Rough figures, taken from calculations and perturbed at random

α-Al2O3, complex of one C atom in place of a host Al atom and C at a site normally held by O at nearest-neighbour separation
functional: approximate HSE06
remark: a level of C_Al–C_O may be missing
0/-1 level, VBM-referenced: 3.56 eV

ZrSiO4 in I41/amd, vacancy of O next to a vacancy of Zr
functional: approximate HSE06
0/-2 level, VBM-referenced: 1.73 eV

SiC, W in interstitial configuration carrying total charge +1, 3C, unpaired electrons: 1
functional: approximate r2SCAN
migration barrier (in all three dimensions): 1.52 eV

zinc-blende GaAs, nearest-neighbour pair of one Ga atom in place of a host As atom and In at a site normally held by Ga
functional: approximate HSE06
charge-conserving binding energy for Ga_As(+1) + In_Ga(0) → Ga_As–In_Ga(+1): 0.47 eV

Al in Fm-3m, Au_Al–V_Al complex, fcc
functional: approximate r2SCAN
kinetic barrier to long-range diffusion (in all three dimensions): 0.6 eV

diamond (C), Ge substituting for C next to a single C interstitial
functional: approximate HSE06
energy released by the reaction Ge_C(0) + C_i(+1) → Ge_C–C_i(+1): 1.4 eV

zircon-type HfSiO4, Ti replacing a Hf atom paired with the O vacancy
functional: approximate HSE06
binding energy of the complex formed via Ti_Hf(0) + v_O(0) → Ti_Hf–v_O(0): -0.02 eV

bulk 2H-MoS2, W on Mo's site next to a vacancy of S
functional: approximate HSE06
pair binding energy (W_Mo(0) + v_S(0) → W_Mo–v_S(0)): 0.08 eV

hexagonal GaN, As-on-N substitution adjacent to an interstitial Li atom
functional: approximate HSE06
binding energy with the Fermi level at the valence band's top: 0.25 eV

HfZrO4 in Pc, Mg on Hf's site next to Y on Zr's site, an ordered alloy
functional: approximate HSE06
remark: the host may rearrange around Mg_Hf–Y_Zr(0); the host may rearrange around Mg_Hf(0)
neutral complex dissociation energy: 0.95 eV

β-Ga2O3, C at a site normally held by O and Zn on the Ga sublattice on neighbouring sites
functional: approximate HSE06
defect-pair binding energy for C_O(+1) + Zn_Ga(-1) → C_O–Zn_Ga(0): 1.04 eV

baddeleyite-type HfO2, niobium atom occupying a hafnium site next to a silicon atom occupying a hafnium site
functional: approximate HSE06
binding energy (attraction positive) for Nb_Hf(+1) + Si_Hf(+1) → Nb_Hf–Si_Hf(+2): -0.25 eV

rhombohedral LaAlO3, F on O's site next to Sr on La's site
functional: approximate HSE06
binding energy when E_F lies at the conduction band's bottom: 0.62 eV

c-In2O3, nitrogen on the oxygen site paired with silicon on the indium site
functional: approximate HSE06
transition level above valence band (+4/+3): 1.58 eV

α-Ge, bismuth atom occupying a germanium site next to a Sn_Ge substitution
functional: approximate HSE06
binding energy (positive if they attract) (Fermi level at mid-gap): -0.06 eV

α-quartz SiO2, Ga_Si substitutional defect and Al on the Si sublattice side by side
functional: approximate HSE06
E_B (neutral): 0.48 eV